- Li17Be15N16 in I-43m, neutral nitrogen-site vacancy, in the nitrogen-rich limit: ML-DFT-r2SCAN formation energy 2.08 eV
- LaTiGeW in Pmmn, neutral titanium-site vacancy, in the titanium-rich limit: ML-DFT-r2SCAN formation energy 2.09 eV
- ZnGa2O4 in Fd-3m, neutral oxygen-site vacancy, in the oxygen-rich limit: ML-DFT-r2SCAN formation energy 5.30 eV
- Sr2YFe2AlO7 in Ima2, neutral oxygen-site vacancy, in the oxygen-rich limit: ML-DFT-r2SCAN formation energy 5.16 eV
- V2GeC MAX phase, neutral vanadium-site vacancy, in the vanadium-rich limit: ML-DFT-r2SCAN formation energy 2.95 eV
- Na3P in P2_13, neutral phosphorus-site vacancy, in the phosphorus-rich limit: ML-r2SCAN+rVV10 formation energy 2.81 eV
- La6Bi2PIr2Pb2 in I-4, neutral La vacancy, La-rich: ML-DFT-r2SCAN formation energy 3.85 eV
- Sc3InSe4 in P4/mmm, neutral indium-site vacancy, in the indium-rich limit: ML-r2SCAN+rVV10 formation energy -0.62 eV
- Zr14Sc4Pd3Rh7 in Pmm2, neutral palladium-site vacancy, in the palladium-rich limit: ML-DFT-r2SCAN formation energy 2.41 eV
- Co3NiN in Pm-3m, neutral N vacancy, N-rich: ML-DFT-r2SCAN formation energy 0.47 eV
- Gd3Lu13O24 in C2, neutral oxygen-site vacancy, in the oxygen-rich limit: ML-DFT-r2SCAN formation energy 6.89 eV
- In5SiBiTeS3 in Pm-3m, neutral sulfur-site vacancy, in the sulfur-rich limit: ML-DFT-r2SCAN formation energy 1.49 eV
- B2SbP in P-4m2, neutral phosphorus-site vacancy, in the phosphorus-rich limit: ML-r2SCAN+rVV10 formation energy 4.77 eV
- Sr2YZn in P4/mmm, neutral zinc-site vacancy, in the zinc-rich limit: ML-DFT-r2SCAN formation energy 0.86 eV
- La3Pt4Al2 in C2/m, neutral aluminum-site vacancy, in the aluminum-rich limit: ML-DFT-r2SCAN formation energy 2.03 eV
- Y5Au3 in I4/mcm, neutral Au vacancy, Au-rich: ML-DFT-r2SCAN formation energy 2.55 eV
- ErHfP2 in Fd-3m, neutral phosphorus-site vacancy, in the phosphorus-rich limit: ML-DFT-r2SCAN formation energy 4.00 eV
- NiAg in R-3m, neutral nickel-site vacancy, in the nickel-rich limit: ML-DFT-r2SCAN formation energy 0.83 eV
- Mo3N2 in Immm, neutral nitrogen-site vacancy, in the nitrogen-rich limit: ML-DFT-r2SCAN formation energy 1.34 eV
- Np2S3 in Pnma, neutral neptunium-site vacancy, in the neptunium-rich limit: ML-r2SCAN+rVV10 formation energy 4.42 eV
- Y4FeGe8 in Pmm2, neutral iron-site vacancy, in the iron-rich limit: ML-DFT-r2SCAN formation energy 0.38 eV
- Np6Be5Si13 in P63/mcm, neutral Si vacancy, Si-rich: ML-DFT-r2SCAN formation energy 1.08 eV
- YPt2Ge2 in P4/nmm, neutral yttrium-site vacancy, in the yttrium-rich limit: ML-DFT-r2SCAN formation energy 4.11 eV
- Ag2Ru2O7 in C2/c, neutral oxygen-site vacancy, in the oxygen-rich limit: ML-DFT-r2SCAN formation energy 1.06 eV
- Ag2GeTe3 in Imm2, neutral germanium-site vacancy, in the germanium-rich limit: ML-r2SCAN+rVV10 formation energy 1.02 eV
- Cs3KSe2 in R-3c, neutral K vacancy, K-rich: ML-r2SCAN+rVV10 formation energy 2.69 eV
- Sc3Rh2Cd3 in R3m, neutral scandium-site vacancy, in the scandium-rich limit: ML-DFT-r2SCAN formation energy 2.12 eV
- AuScHf2N2 in P6_3/mmc, neutral nitrogen-site vacancy, in the nitrogen-rich limit: ML-DFT-r2SCAN formation energy 4.43 eV
- AsNi in Pm-3m, neutral arsenic-site vacancy, in the arsenic-rich limit: ML-DFT-r2SCAN formation energy 0.04 eV
- SrCo4Al2 in I4/mcm, neutral cobalt-site vacancy, in the cobalt-rich limit: ML-DFT-r2SCAN formation energy 1.05 eV
- NaHf11N15 in P2_1/c, neutral hafnium-site vacancy, in the hafnium-rich limit: ML-DFT-r2SCAN formation energy 9.42 eV
- RuSn2 in Fddd, neutral ruthenium-site vacancy, in the ruthenium-rich limit: ML-DFT-r2SCAN formation energy 0.97 eV